Predictions of a model fitted to DFT for real and hypothetical materials (not simulated directly).

We ran ML-HSE06 on CsNa2P in Pmmn and found that its birefringence δ is 0.22. When hafnium tin iridium oxide (HfSnIrO6) in #15 is calculated with ML-r²SCAN, of the electrons alone, at long wavelengths, the birefringence δ is 0.34. We ran ML-r2SCAN on In2BeSiS4 in #13 and found that its birefringence δ is 0.32. We ran ML-HSE06 on rubidium strontium bromide (RbSrBr3) in #62 and found that its birefringence δ is 0.01.